Surrogate-model predictions

{"formula": "m-HfO2", "case": "Zr_Hf-Co_i complex", "xc": "ML-estimated HSE06", "charge-neutral pair binding energy [eV]": 0.08}
{"formula": "monoclinic ZrO2", "case": "P substituting for Zr directly beside a single B atom replacing Zr", "xc": "estimated HSE06", "binding energy (positive if they attract) (Fermi level at the host's own trapped hole's level) [eV]": 0.59}
{"formula": "wurtzite GaN", "sg": "P63mc", "case": "complex of a Se_N substitution and interstitial O", "xc": "ML-predicted HSE06", "binding energy (positive if they attract) (Se_N(+1) + O_i(-2) → Se_N–O_i(-1)) [eV]": 1.18}
{"formula": "cubic GaAs", "case": "Cu_Ga-Nb_Ga pair", "xc": "ML-predicted HSE06", "binding energy (positive if they attract) (Cu_Ga(-1) + Nb_Ga(+2) → Cu_Ga–Nb_Ga(+1)) [eV]": 0.67}
{"formula": "hexagonal La2O3", "case": "Fe atom at an interstitial site next to a H atom at an interstitial site", "xc": "surrogate HSE06", "binding energy when E_F lies at the conduction band's bottom [eV]": 0.07}
{"formula": "diamond", "case": "B_C-F_C complex", "xc": "ML-HSE06", "binding energy for B_C(-1) + F_C(0) → B_C–F_C(-1) [eV]": 1.95}
{"formula": "β-Si3N4", "sg": "P63/m", "case": "Sc on Si's site next to Ti on Si's site", "xc": "surrogate HSE06", "binding energy (positive if they attract) (between neutral defects) [eV]": 0.17}
{"formula": "4H-SiC", "sg": "P63mc", "case": "nearest-neighbor pair of a copper interstitial and a B_Si substitution", "xc": "estimated HSE06", "binding energy in the neutral charge state [eV]": 3.9}
{"formula": "α-Al2O3", "case": "single Te atom replacing O and Y at a site normally held by Al side by side", "xc": "ML-HSE06", "binding energy of the +4 complex [eV]": 1.16}
{"formula": "diamond cubic Si", "sg": "Fd-3m", "case": "interstitial Be next to interstitial Li", "xc": "ML-HSE06", "binding energy (positive if they attract) (Be_i(0) + Li_i(+1) → Be_i–Li_i(+1)) [eV]": 0.45}
{"formula": "Si2N2O", "sg": "Cmc21", "case": "Ti_Si-Si_i pair", "xc": "estimated HSE06", "binding energy (positive if they attract) (Ti_Si(-1) + Si_i(-2) → Ti_Si–Si_i(-3)) [eV]": -0.1}
{"formula": "zinc-blende InP", "case": "single As atom replacing In paired with a single P vacancy at nearest-neighbour distance", "xc": "ML-predicted HSE06", "binding energy of the neutral pair [eV]": 1.36}
{"formula": "α-quartz SiO2", "sg": "P3221", "case": "Li_Si-N_O complex", "xc": "ML-predicted HSE06", "pair binding energy at total charge -1 [eV]": 2.65}
{"formula": "bixbyite Y2O3", "case": "complex of a vacant yttrium site and a Na_i interstitial", "xc": "ML-estimated HSE06", "binding energy (positive if they attract) (Fermi level at mid-gap) [eV]": 2.35}
{"formula": "wurtzite AlN", "case": "substitutional Sr on the Al site in the first coordination shell of the Ge-on-Al substitution", "xc": "surrogate HSE06", "binding energy of the +2 complex [eV]": -0.14}
{"formula": "alpha-quartz GeO2", "case": "complex of Al substituting for Ge and an As_Ge substitution", "xc": "ML-estimated HSE06", "association energy for Al_Ge(0) + As_Ge(+1) → Al_Ge–As_Ge(+1) [eV]": 0.31}
{"formula": "wurtzite ZnO", "case": "Al on Zn's site next to S on O's site", "xc": "ML-HSE06", "binding energy with the Fermi level at mid-gap [eV]": -0.33}
{"formula": "tetragonal SrTiO3", "case": "Zr_Ti-N_i pair", "xc": "surrogate HSE06", "binding energy with the Fermi level at the conduction band's bottom [eV]": 0}
{"formula": "bixbyite In2O3", "case": "Ga occupying one In site paired with a single Re atom replacing In at nearest-neighbour distance", "xc": "ML-predicted HSE06", "charge-conserving binding energy for Ga_In(0) + Re_In(+2) → Ga_In–Re_In(+2) [eV]": 0.13}
{"formula": "diamond-cubic Ge", "sg": "Fd-3m", "case": "As on Ge's site next to Y on Ge's site", "xc": "ML-estimated HSE06", "binding energy in the neutral charge state [eV]": 1.55}